Estimates, from a fitted model

# ML-estimated hardness [GPa]; ML-estimated Debye temperature θ_D [K]; ML-estimated enthalpy of formation from the elements [eV/atom]
Zn3Al2Ge6O18 9 500 -2.2
Pd0.864Rh0.096Pt0.02Bi1.02Ag0.03Se0.94S0.02 2.7 180 -0.38
intermetallic Y0.3Zr0.7 (P63/mmc, hexagonal) 1.4 260 -0.06
Ca4HfN4 (calcium hafnium nitride) 7.0 430 -1.3
Ti7Pd3 3.5 360 -0.38
B2SnPd2 8 310 -0.28
Zn0.97Ga0.03O (zinc gallium oxide) 4.7 430 -1.8
Ru2Zr3 (P63/mmc) 5.6 290 -0.51
Zr2SiO2 11 530 -2.5
CoSbSe 9 370 -0.37
Nd1.88Gd0.12SO2 5.7 370 -3.6
Ca4RhS3 (calcium rhodium sulfide) (P63/mmc, hexagonal) 2.9 350 -1.8
intermetallic Ir2.8Ta4.2Fe6 (R-3m, rhombohedral) 14 340 -0.31
Sr4SnO6 5.7 400 -2.9
PdMoCoFeCr 3.6 380 -0.04
Al2FeS4 (aluminum iron sulfide) 3.8 370 -1.2
intermetallic Fe0.79Co1.21 2.4 460 -0.10
BaNi4 3.5 270 -0.04
intermetallic TiMnCu0.02Pt1.98 4.1 310 -0.75
Si0.88Sn0.12 8.0 490 0.00
Cr5SiB2 15 700 -0.38
Sn4CrSmYb4S17 3.0 270 -1.3
LiNiC2 (lithium nickel carbide) 6.3 470 0.05
intermetallic Eu2Al19Ni6 7.2 480 -0.47
intermetallic Sr2LiSn3 2.1 220 -0.60
Cu3C (copper carbide) 5.8 350 0.35
Hf0.98Zr0.02Si (hafnium zirconium silicide) 14 420 -0.9
Ta0.13Nb0.87C (tantalum niobium carbide) 18 750 -0.73
In2Be3Si6O18 11 660 -2.9
intermetallic GaIn2 0.70 150 -0.03
HfNbTiTeZr 4.9 250 -0.54
Ce3CO8 6.7 400 -3.2